A fitted model's guesses for known or invented materials:

ML-r2SCAN run on a-SiO2/a-HfO2 interface with Ac–Sn oxide interlayer (cation ratio 50:50) (remark: a learned potential made the glass; this method failed a lab check; the HfO2 is largely crystalline) finished: Vth change = -0.40 V
ML-r2SCAN run on a-SiO2/a-HfO2 interface with Ra–Dy oxide interlayer (cation ratio 75:25) (remark: a learned potential made the glass; this method failed a lab check; the HfO2 is largely crystalline) finished: Vth change = -0.94 V
ML-r2SCAN run on a-SiO2/a-HfO2 interface with Li–V oxide interlayer (cation ratio 75:25) (remark: a learned potential made the glass; this method failed a lab check; the HfO2 is largely crystalline) finished: Vth change = -0.83 V
ML-r2SCAN run on amorphous SiO2–HfO2 dielectric stack incorporating an interlayer of gallium oxide (remark: a learned potential made the glass; this method failed a lab check; the HfO2 is largely crystalline) finished: Vth change = 0.13 V
ML-r2SCAN run on a-SiO2/a-HfO2 interface with Ga–B oxide interlayer (cation ratio 75:25) (remark: a learned potential made the glass; this method failed a lab check; the HfO2 is largely crystalline) finished: Vth change = 0.10 V
ML-r2SCAN run on a-SiO2/a-HfO2 interface with Ba–Li oxide interlayer (cation ratio 50:50) (remark: a learned potential made the glass; this method failed a lab check; the HfO2 is largely crystalline) finished: Vth change = -1.20 V
ML-r2SCAN run on amorphous SiO2/HfO2 with an oxide layer of 50% Al and 50% Sc (remark: a learned potential made the glass; this method failed a lab check; the HfO2 is largely crystalline) finished: Vth change = -0.02 V
ML-r2SCAN run on amorphous SiO2/HfO2 with an oxide layer of 50% Nb and 50% Tl (remark: a learned potential made the glass; this method failed a lab check; the HfO2 is largely crystalline) finished: Vth change = -0.64 V
ML-r2SCAN run on a-SiO2/a-HfO2 interface with Rb–La oxide interlayer (cation ratio 75:25) (remark: a learned potential made the glass; this method failed a lab check; the HfO2 is largely crystalline) finished: Vth change = -1.81 V
ML-r2SCAN run on amorphous SiO2/HfO2 interface with 3.6×10¹⁴ germanium atoms per cm² added as an oxide layer (remark: a learned potential made the glass; this method failed a lab check; the HfO2 is largely crystalline) finished: Vth change = -0.06 V
ML-r2SCAN run on SiO2/HfO2 (amorphous, oxide dipole layer with In/Nb = 50/50, In + Nb dose: 10.9×10¹⁴ atoms/cm²) (remark: a learned potential made the glass; this method failed a lab check; the HfO2 is largely crystalline) finished: Vth change = -0.14 V
ML-r2SCAN run on amorphous SiO2/HfO2 with an oxide layer of 75% Ac and 25% Bi (remark: a learned potential made the glass; this method failed a lab check; the HfO2 is largely crystalline) finished: Vth change = -0.74 V
ML-r2SCAN run on a-SiO2/a-HfO2 interface with Ra–U oxide interlayer (cation ratio 75:25) (remark: a learned potential made the glass; this method failed a lab check; the HfO2 is largely crystalline) finished: Vth change = -0.77 V
ML-r2SCAN run on amorphous SiO2/HfO2 with an oxide layer of 50% Ba and 50% Sc (remark: a learned potential made the glass; this method failed a lab check; the HfO2 is largely crystalline) finished: Vth change = -0.87 V
ML-r2SCAN run on a-SiO2/a-HfO2 interface with Ge–Al oxide interlayer (cation ratio 50:50) (remark: a learned potential made the glass; this method failed a lab check; the HfO2 is largely crystalline) finished: Vth change = 0.12 V
ML-r2SCAN run on a-SiO2/a-HfO2 interface with Rb–Al oxide interlayer (cation ratio 75:25) (remark: a learned potential made the glass; this method failed a lab check; the HfO2 is largely crystalline) finished: Vth change = -1.63 V